Estimated by a model fitted to DFT

Q: What does ML-predicted r2SCAN+rVV10 give for CaCd2P2(0001) covered by Bi2Te2Se(0001)?
A: The W_sep is 0.53 J/m2.

Q: What does ML-predicted r2SCAN+rVV10 give for Sr2NBr(10-14) covered by TiSi2(021) (Cmcm) (remark: this method failed a lab check: work of separation)?
A: The W_sep is 1.13 J/m2.

Task: estimate the ML-predicted r2SCAN+rVV10 result for Ag2O(110) covered by Nb2O5(001).
Answer: W_sep 0.65 J/m2

Q: What does ML-predicted r2SCAN+rVV10 give for Im-3m Na(110) on R3m ZrCl2(0001) (remark: this method failed a lab check: work of separation)?
A: The W_sep is 0.19 J/m2.

Task: estimate the ML-predicted r2SCAN+rVV10 result for ZrSe3(001) covered by NbAs(001) (remark: this method failed a lab check: work of separation).
Answer: W_sep 2.28 J/m2

Task: estimate the ML-predicted r2SCAN+rVV10 result for Pnma PbCl2(100) on F-43m TaRuSb(110).
Answer: W_sep 1.18 J/m2

Task: estimate the ML-predicted r2SCAN+rVV10 result for Pm-3m LaSn3(100) on Fm-3m Rb2PtCl6(100) (remark: this method failed a lab check: work of separation).
Answer: W_sep 0.49 J/m2

Task: estimate the ML-predicted r2SCAN+rVV10 result for t-HfO2(101) covered by PtSe2(0001) (remark: this method failed a lab check: work of separation).
Answer: W_sep 0.58 J/m2

Task: estimate the ML-predicted r2SCAN+rVV10 result for ThN(111) covered by FePt(001).
Answer: W_sep 4.36 J/m2

Q: What does ML-predicted r2SCAN+rVV10 give for monoclinic BiVO4(11-1) covered by PdCoO2(0001) (remark: this method failed a lab check: work of separation)?
A: The W_sep is 1.84 J/m2.

Task: estimate the ML-predicted r2SCAN+rVV10 result for YCu5(0001) covered by ThRh3(111).
Answer: W_sep 3.76 J/m2

Q: What does ML-predicted r2SCAN+rVV10 give for La(001) on top of NbB(111) (remark: this method has passed no lab check, and failed one on pairs that react)?
A: The W_sep is 2.9 J/m2.

Task: estimate the ML-predicted r2SCAN+rVV10 result for FeNi3(110) covered by WC(10-10).
Answer: W_sep 4.4 J/m2

Q: What does ML-predicted r2SCAN+rVV10 give for Ce(111) on TiO2(001) (anatase structure) (remark: this method failed a lab check: a work of adhesion's change between two substrates)?
A: The W_sep is 2.38 J/m2.

Q: What does ML-predicted r2SCAN+rVV10 give for ZrRh3(110) covered by Hf3AlN(001)?
A: The W_sep is 4.8 J/m2.

Q: What does ML-predicted r2SCAN+rVV10 give for Rb2PtS2(011) covered by Mo5Ge3(110) (remark: this method failed a lab check: work of separation)?
A: The W_sep is 0.56 J/m2.

Q: What does ML-predicted r2SCAN+rVV10 give for Hf3Te2(001) covered by Ti8C5(01-12)?
A: The W_sep is 0.94 J/m2.

Task: estimate the ML-predicted r2SCAN+rVV10 result for LiCl(100) covered by NaInSe2(10-14).
Answer: W_sep 0.3 J/m2

Task: estimate the ML-predicted r2SCAN+rVV10 result for Cmcm SnSe(010) on Pm-3m SrTiO3(100).
Answer: W_sep 0.48 J/m2

Q: What does ML-predicted r2SCAN+rVV10 give for CuInSe2(110) covered by LaMg(110) (remark: this method failed a lab check: work of separation)?
A: The W_sep is 1.96 J/m2.

Q: What does ML-predicted r2SCAN+rVV10 give for Ca2Ta2O7(100) covered by SrWO4(001)?
A: The W_sep is 1.2 J/m2.

Task: estimate the ML-predicted r2SCAN+rVV10 result for YNbO4(010) covered by BaAg5(11-21) (remark: this method failed a lab check: work of separation).
Answer: W_sep 0.7 J/m2

Q: What does ML-predicted r2SCAN+rVV10 give for SrTiO3(110) covered by Pd3B(001) (remark: this method failed a lab check: work of separation)?
A: The W_sep is 1.53 J/m2.

Q: What does ML-predicted r2SCAN+rVV10 give for rhombohedral CuAlO2(11-20) covered by PbSe(100)?
A: The W_sep is 0.65 J/m2.